Surrogate-model predictions

crystal; method; remark; ideal work of separation [J/m2]
W2C (111) deposited on TaO2 (110); ML-predicted r2SCAN+rVV10; -; 2.58
Pm-3m TbHg(111) on Fm-3m Al(100); ML-predicted r2SCAN+rVV10; -; 2.15
NbRu (101) deposited on La2BiO2 (103); ML-predicted r2SCAN+rVV10; -; 2.31
ZnSe (100) deposited on K2Te (110); ML-predicted r2SCAN+rVV10; -; 0.71
Lu (10-11) deposited on CaBr2 (100); ML-predicted r2SCAN+rVV10; this method failed a lab check: work of separation; 0.8
YAg (111) deposited on ZrS (001); ML-predicted r2SCAN+rVV10; -; 1.23
Im-3m Cr(100) on P63/mmc LiNbO2(0001); ML-predicted r2SCAN+rVV10; this method failed a lab check: work of separation; 0.53
Ta2N (11-2-1) deposited on BaSiO3 (001); ML-predicted r2SCAN+rVV10; this method failed a lab check: work of separation; 1.41
HoS (100) deposited on tetragonal YSi2 (103); ML-predicted r2SCAN+rVV10; -; 1.19
Sc (0001) in contact with ZrO2 (−111) (baddeleyite structure); ML-predicted r2SCAN+rVV10; this method failed a lab check: a work of adhesion's change between two substrates; 2.32
ZnAl2Te4 (100) deposited on PtP2 (100); ML-predicted r2SCAN+rVV10; -; 0.69
WC (10-11) deposited on cubic LaAlO3 (100); ML-predicted r2SCAN+rVV10; this method failed a lab check: work of separation; 2.39
Fm-3m Au(100) on R-3m LiCoO2(10-14); ML-predicted r2SCAN+rVV10; this method failed a lab check: work of separation; 1.08
SrPd2 (100) deposited on Ni2Ge (001); ML-predicted r2SCAN+rVV10; -; 2.67
BaPd (010) deposited on LaOF (100); ML-predicted r2SCAN+rVV10; this method failed a lab check: work of separation; 0.57
Ni3Ge (100) deposited on CaIn2P2 (0001); ML-predicted r2SCAN+rVV10; this method failed a lab check: work of separation; 2.97
CoGa (110) deposited on NiSi2 (110); ML-predicted r2SCAN+rVV10; -; 2.69
I4/mcm Mo5Ge3(100) on Pm-3m Ni3Si(100); ML-predicted r2SCAN+rVV10; -; 3.8
Nb6C5 (021) deposited on V (100); ML-predicted r2SCAN+rVV10; -; 4.31
ZrGe (110) deposited on MgO2H2 (0001); ML-predicted r2SCAN+rVV10; this method failed a lab check: work of separation; 0.79
BaGeF6 (10-10) deposited on SiO2 (100) (I-42d); ML-predicted r2SCAN+rVV10; -; 1.41
Fm-3m TaC(100) on P-62m NaO(10-10); ML-predicted r2SCAN+rVV10; this method failed a lab check: work of separation; 1.17
P63/mmc PtSb(10-10) on P63/mmc Li3P(0001); ML-predicted r2SCAN+rVV10; this method failed a lab check: work of separation; 0.84
ZrSiSe (001) deposited on MnPt (001); ML-predicted r2SCAN+rVV10; -; 1.56
Tm (10-10) deposited on KH (100); ML-predicted r2SCAN+rVV10; this method failed a lab check: work of separation; 0.69
K(110) on Bi2O3(−101) (bismite structure); ML-predicted r2SCAN+rVV10; this method failed a lab check: a work of adhesion's change between two substrates; 0.65
V3Ge (100) deposited on NbIr (101); ML-predicted r2SCAN+rVV10; -; 4.49
Mo (110) deposited on Ti5Si3 (0001); ML-predicted r2SCAN+rVV10; -; 4.32
Cu3Al (001) deposited on Ni (100); ML-predicted r2SCAN+rVV10; -; 4.13
Mo (110) deposited on ilmenite-type CaSnO3 (01-12); ML-predicted r2SCAN+rVV10; this method failed a lab check: work of separation; 2.24
NbSi2 (10-10) deposited on BeS (100); ML-predicted r2SCAN+rVV10; this method failed a lab check: work of separation; 1.75
Fm-3m AcH2(111) on P63/mmc Tb(10-10); ML-predicted r2SCAN+rVV10; -; 1.43